Estimates, from a fitted model

For each compound: ML-estimated polycrystalline bulk modulus [GPa]; ML-estimated volume per atom [Å³ per atom]; ML-estimated formation enthalpy [eV atom⁻¹]
potassium manganese sulfide (KMn$_2$S$_4$): 32.6, 22.1, -1.0
sodium palladium selenide (Na$_2$PdSe$_2$): 34.4, 22.5, -0.9
Na$_3$NO$_4$: 36.8, 11.94, -1.3
praseodymium hafnium nickel oxide (Pr$_2$HfNiO$_6$): 167, 12.65, -3.3
indium chromium sulfide (InCrS): 57, 19.10, -0.54
NiH$_2$SeO$_5$: 54, 10.27, -1.0
intermetallic Cr$_5$Ir$_6$Pd: 264, 13.59, -0.19
cerium rhodium iridium arsenide (CeRh$_{1.5408}$Ir$_{0.1712}$As$_2$) (I4/mmm): 115, 18.22, -1.0
copper silver iodide (Cu$_{0.1}$Ag$_{0.9}$I): 25.0, 32.8, -0.32
neodymium thallium sulfide (Nd$_{13}$Tl$_3$S$_{21}$) (Cm): 67, 24.0, -2.1
CePd4As12: 102, 19.46, -0.43
Ba1.224Sr0.5H2.447Cl: 33.4, 19.88, -1.3
Ag$_2$CuC$_2$O$_6$: 56, 11.65, -1.0
potassium strontium bromide (KSr$_2$Br): 12.1, 48.9, -1.0
Sb$_3$Se$_4$: 29.8, 27.5, -0.25
lithium nickel bromide (Li$_6$NiBr$_8$): 24.5, 21.6, -1.5
Ca4Si2H2S9 (Cmc21): 39.1, 21.1, -1.5
CoH$_2$SeO$_5$: 47.5, 10.68, -1.0
MgH$_2$WO$_5$: 56, 11.20, -2.0
beryllium phosphide (Be$_3$P$_2$): 98, 12.79, -0.49
gallium tin telluride (Ga$_2$SnTe$_4$): 25.6, 31.1, -0.41
SrTiSi$_3$O$_9$ (P$\bar{6}$c2): 118, 12.69, -3.2
barium dysprosium aluminum oxide (BaDy$_2$Al$_2$O$_7$): 162, 12.15, -3.7
tantalum nitride (Ta$_8$N$_7$): 329, 11.09, -1.2